Estimates, from a fitted model

For each compound: ML-estimated forbidden gap [eV]; ML-estimated average volume per atom [Å³]; ML-estimated Debye temperature [K]; ML-estimated hardness [GPa]; ML-estimated shear modulus G [GPa]
Dy3AlS6 = 2.92, 22, 295, 4.23, 33.8
Mg₀.₀₂Hg₀.₉₈I₂ = 2.58, 40, 92.3, 0.383, 6.2
HgICl = 3.11, 34, 100, 0.348, 6.2
BaGa₂Te₄ = 1.41, 35, 167, 1.65, 14.9
YGaSe₃ = 2.02, 26, 227, 3.01, 21.6
SiGeS = 1.14, 20, 353, 3.07, 32.7
K₅Hf₀.₉Er₀.₁As₃ = 1.14, 33, 183, 1.44, 10.0
CsSnIBr₁.₉₉Cl₀.₀₁ (Pm-3m) = 1.64, 41, 132, 0.52, 8.6
V₂SO₆ = 1.55, 12.2, 399, 5.9, 31.4
SbCoO₃ = 2.37, 11.9, 438, 8.1, 61
PBr(SeO₄)₂ = 3.82, 15.6, 253, 2.18, 14.3
Nb₅K₂ErO₁₅ = 3.51, 13.8, 405, 6.6, 51
Ba₂Y₆Cd₄S₁₅ = 2.54, 25, 262, 3.04, 27.3
RbIn3S5 = 2.48, 26, 207, 1.76, 16.9
NaZnSb₀.₉₆As₀.₀₄ = 0.48, 25, 197, 1.47, 14.0
As2O2(SiN2) = 3.87, 14.4, 415, 6.7, 40.0
LiBeBi = 0.62, 18.6, 295, 3.57, 36.8
Ba7Ca3Si16B6O51 = 7.19, 13.2, 513, 7.7, 48.9
Hg₀.₉Cd₀.₁S = 1.29, 25, 155, 0.79, 14.8
GaBiCl₆ = 3.47, 29, 158, 0.99, 7.5
BaSiAs₂ = 1.32, 27, 233, 4.52, 23.0
BaMo₀.₆₆W₀.₃₄O₄ (I4₁/a) = 4.31, 16.5, 284, 3.15, 27.2
KBaGeAuSe4 = 1.97, 29, 164, 1.52, 12.7
Li₀.₄Na₀.₆AlO₂ = 6.63, 11.5, 611, 5.9, 45.6